ML-r2SCAN+rVV10 predicts that Ni(111) on WC-ended W2C(110) (ζ-Fe2N structure) (remark: this method failed a lab check) has a work of separation of 4.41 J m-2.
ML-DFT-r2SCAN predicts that LiY6Al3Se14 (space group P3, No. 143) (temperature: 300) has an average lattice thermal conductivity κ_L at room temperature without isotope scattering (Boltzmann transport equation, r2SCAN) of 0.71 W/(m·K).
ML-PBEsol + spin-orbit coupling gives GeAu2Al2 (space group I4/mmm, No. 139) a resistivity ρ at 300 K of 14.9 μΩ·cm.
ML-DFT-r2SCAN gives the (110) surface of NiAgAu (space group P4/nmm, No. 129) a vacuum work function of 4.74 eV.